Machine-learning estimates, not calculations

When Ge occupying one Al site and a single Sc atom replacing Al side by side in rhombohedral LaAlO3 is calculated with surrogate HSE06, the binding energy for E_F pinned at the valence band's top is -0.06 eV.

We ran ML-estimated HSE06 on the O interstitial and an extra F atom between lattice sites side by side in zinc-blende SiGe (an ordered alloy) and found that its binding energy in the neutral charge state is 0.48 eV.

When the B_La-C_O pair in hexagonal La2O3 in P-3m1 is calculated with ML-estimated HSE06, the binding energy of the pair in charge state -2 is 1.46 eV.

When a vanadium-for-Si substitution paired with a Br-for-C substitution in 4H-silicon carbide in No. 186 is calculated with ML-predicted HSE06, the pair binding energy (isolated defects minus complex) for neutral pair from neutral constituents is 2.24 eV.

When B on Zr's site next to Y on Zr's site in baddeleyite (ZrO2) is calculated with estimated HSE06, the pair binding energy at total charge -2 is 0.26 eV.

We ran estimated HSE06 on a single La atom replacing Ga as a nearest neighbour of the Cl_As substitutional defect in ZB GaAs and found that its binding energy (positive if they attract) (Cl_As(0) + La_Ga(0) → Cl_As–La_Ga(0)) is 0.71 eV.

We ran estimated HSE06 on Pd on Si's site next to a vacancy of Si in silicon and found that its binding energy (positive if they attract) (between neutral defects) is 2.36 eV.

When a vacancy of N next to interstitial C in wurtzite GaN is calculated with ML-predicted HSE06, the pair binding energy (v_N(+1) + C_i(-1) → v_N–C_i(0)) is 2.68 eV.